Output of a DFT surrogate for materials that may not exist

Ni₂InTe₃ (Imm2); ML-r2SCAN+rVV10; volume-normalized absorption cross section of a small nanosphere in water (400–700 nm) 17.8 μm²/μm³